Estimates from a network trained on simulations for materials that may not exist:

We ran ML-r2SCAN on GaFe3O6 (R3) (temperature: 300) and found that its lattice contribution to the thermal conductivity at 300 K (directional average, single isotope per element, r2SCAN + BTE) is 9.8 W/(m K).

When TlB₂AsO₇ (P1) is calculated with ML-r2SCAN, quasi-harmonic to first order, the α_V/3 at 300 K (r2SCAN) is 4.9 10⁻⁶/K.

We ran ML-r2SCAN+U on BaSeO3 (C2221) and found that its m_h* is 3.19 m₀.

When glassy Co₀.₉₁N₀.₀₉ is calculated with ML-r2SCAN (remark: a learned potential made the glass), the ρ is 8.60 g/cm3.

When Ta(110) on an YAlO₃(010) (orthorhombic perovskite structure) substrate is calculated with ML-r2SCAN+rVV10 with HSE06 band edges, the Schottky barrier Φ_n is 3.38 eV.

We ran ML-r2SCAN+rVV10 on the P-3m1 MgBe₂N₂(10-11)/I4/mmm Sr₄As₂O(001) interface (remark: this method failed a lab check) and found that its work of separation (WoS) is 0.62 J m⁻².

When Fm-3m ScAs(100)/Ia-3 Lu₂O₃(100) is calculated with ML-r2SCAN+rVV10 with HSE06 band edges (remark: this method failed a lab check), the Schottky barrier Φ_n is 2.14 eV.

We ran ML-HSE06 on a hydrogen interstitial in LuNbO₄ (C2/c) (remark: further charges may be stable) and found that its E(0/-) - E_VBM is 4.33 eV.

We ran ML-r2SCAN on a (100) slab of Cd₂Sn(O₂)₃ (C2/c) and found that its E_vac − E_VBM is 5.96 eV.

We ran ML-r2SCAN on glassy La₀.₉₂Bi₀.₀₈O₁.₅ (remark: a learned potential made the glass) and found that its dielectric constant κ (static) is 26.6.

We ran ML-r2SCAN+rVV10 on the P6/mmm SrPd₅(10-10)/P6₃/mmc C(0001) interface, coincidence cell 2 (remark: this method failed a lab check) and found that its work of separation (WoS) is 0.87 J m⁻².

When magnesium on the aluminum site in YAl₃N₄ (Cm) (in the growth that favours it most) is calculated with ML-r2SCAN with HSE06 band edges (remark: further charges may be stable), the defect formation energy at mid-gap is -0.04 eV.